Predictions of a model fitted to DFT (not calculations)

ML-r2SCAN+rVV10 run on Pr3Cd10SiP11 (P6_3/mmc) finished: ΔE_f = -0.5 eV per atom
ML-r2SCAN run on InSiN3 (Pnma) finished: r2SCAN electronic dielectric constant = 6.5